Machine-learning estimates, not calculations

Calculations on a tetragonal Zr₂Ni(101)/rhombohedral KLaO₂(10-14) junction with estimated r2SCAN+rVV10 (remark: this method failed a lab check: work of separation) yield an interfacial work of separation of 1.19 J m⁻².
Calculations on a body-centered cubic Nb(111)/tetragonal BaS₃(100) junction with estimated r2SCAN+rVV10 (remark: this method failed a lab check: work of separation) yield an interfacial work of separation of 4.05 J m⁻².
Calculations on P21/m NbSe3(001) on P4/mbm Hf3Ge2(110) with estimated r2SCAN+rVV10 yield an interfacial work of separation of 2.71 J m⁻².
Calculations on a fcc Cu(100)/cubic Pd₃Sn(111) junction with estimated r2SCAN+rVV10 yield an interfacial work of separation of 2.97 J m⁻².
With estimated r2SCAN+rVV10, we obtain for a tetragonal MoB(001)/tetragonal Co₂B(211) junction an interfacial work of separation of 4.95 J m⁻².
Calculations on a cubic ZrB₁₂(111)/cubic ZnTe(111)A junction with estimated r2SCAN+rVV10 (remark: this method failed a lab check: work of separation) yield an interfacial work of separation of 1.15 J m⁻².
Calculations on a tetragonal ZnSnAs₂(110)/orthorhombic Sr₃GeO(100) junction with estimated r2SCAN+rVV10 yield an interfacial work of separation of 1.29 J m⁻².
With estimated r2SCAN+rVV10, we obtain for P3121 Te(10-10) on I4/mmm Na2HgO2(001) an interfacial work of separation of 0.22 J m⁻².
Calculations on an orthorhombic Ru₂Si(100)/cubic Ir(110) junction with estimated r2SCAN+rVV10 yield an interfacial work of separation of 5.91 J m⁻².
Calculations on an orthorhombic BaPdS₂(110)/cubic K₂Se(111) junction with estimated r2SCAN+rVV10 yield an interfacial work of separation of 0.42 J m⁻².
Calculations on an orthorhombic perovskite NdScO₃(101)/cubic BaSnO₃(100) junction with estimated r2SCAN+rVV10 yield an interfacial work of separation of 2.59 J m⁻².
With estimated r2SCAN+rVV10, we obtain for Re(0001) on KTaO3(110) (cubic perovskite structure) (remark: this method failed a lab check: a work of adhesion's change between two substrates) an interfacial work of separation of 0.93 J m⁻².
With estimated r2SCAN+rVV10, we obtain for La(001) on top of Mo-terminated Mo₃Si(001) (remark: this method has passed no lab check, and failed one on pairs that react) an interfacial work of separation of 2.97 J m⁻².
With estimated r2SCAN+rVV10, we obtain for a hexagonal Mo₂GaC(0001)/rhombohedral B₆As(0001) junction (remark: this method failed a lab check: work of separation) an interfacial work of separation of 4.69 J m⁻².
With estimated r2SCAN+rVV10, we obtain for I41md TaP(001) on R-3 ZnSnF6(01-12) (remark: this method failed a lab check: work of separation) an interfacial work of separation of 2.5 J m⁻².
Calculations on a tetragonal TiH₂(101)/orthorhombic PtGe(011) junction with estimated r2SCAN+rVV10 yield an interfacial work of separation of 1.53 J m⁻².